Estimates, from a fitted model

Columns: ML-estimated bulk modulus [gigapascals]; ML-estimated Debye temperature [kelvin]; ML-estimated thermal conductivity [W/(m K)]
Sr2Gd(CuO2)4 | 118 370 3.85
EuPO₂ | 66 320 3.17
niobium zirconium silicide (Nb₀.₃Zr₀.₇Si₂) | 149 600 32.3
barium iron silicide (BaFe₂Si₂) | 71 350 3.68
Al₀.₅Ga₀.₅ intermetallic | 67 320 95
Al₁₀Fe₂Ti intermetallic | 119 540 4.55
ZrZnMo intermetallic | 144 330 19.0
chromium arsenide (CrAs₂) | 121 430 6.4
cesium zinc fluoride (CsZnF₃) | 43.3 270 2.01
TaO2Cl | 61 280 4.41
FeCO3F (Pnna) | 59 450 4.98
NaEuO2 (P21/c) | 91 370 4.68
BaSr(CO₃)₂ | 54 350 1.25
Y₀.₉₈Gd₀.₀₂As₀.₉₉₄P₀.₀₀₆O₄ (I4₁/amd, tetragonal) | 138 480 10.2
Al2FePd6 | 173 320 26.7
SrZnSbBr | 35.4 190 1.20
AgBaPO4 | 68 290 1.21
rubidium molybdenum chloride (Rb₂MoCl₆) | 14.8 160 1.02
Zr21Pt8 | 135 230 5.9
CrSCl | 20.0 300 6.5
LiHo₂ErZnGe₃ | 80 320 7.2
BaGeN2 | 102 340 5.9
SrReH9 | 26.5 320 2.23
Cr₀.₀₅Al₁.₉₅Zn₃Si₆O₁₈ | 151 630 5.7